Estimated by a model fitted to DFT

Compound, Space group, Case, Functional, Remark, Result
MgO (magnesia), -, Sr–C defect pair (Sr_Mg–C_O), ML-hybrid DFT (HSE06), shallow levels aren't counted, transition level ε(1+/2+) measured from the VBM 2.36 eV
GaN (gallium(III) nitride), -, Li–Be defect pair (Li_i–Be_i), ML-predicted hybrid DFT (HSE06), shallow levels aren't counted, transition level ε(1+/3+) measured from the VBM 2.88 eV
wurtzite beryllia, -, O–Hf defect pair (O_Be–Hf_Be), ML-predicted hybrid DFT (HSE06), shallow levels aren't counted, transition level ε(3-/2-) measured from the VBM 8.45 eV
rutile germanium oxide, #136, vacancy–In defect pair (V_O–In_Ge), ML-predicted hybrid DFT (HSE06), shallow levels aren't counted, transition level ε(1-/1+) measured from the VBM 2.82 eV
monoclinic hafnium dioxide, #14, Hf–H defect pair (Hf_i–H_i), ML-hybrid DFT (HSE06), shallow levels aren't counted, transition level ε(2+/3+) measured from the VBM 3.48 eV
4H-carborundum, -, Li–B defect pair (Li_Si–B_C), ML-hybrid DFT (HSE06), shallow levels aren't counted, transition level ε(2-/1-) measured from the VBM 1.37 eV
bixbyite indium sesquioxide, #206, H–Co defect pair (H_i–Co_i), ML-hybrid DFT (HSE06), shallow levels aren't counted, transition level ε(2+/3+) measured from the VBM 1.52 eV
α-Al2O3, R-3c, interstitial Cl next to interstitial Mn, surrogate hybrid DFT (HSE06), shallow levels aren't counted, transition level ε(2+/3+) measured from the VBM 2.15 eV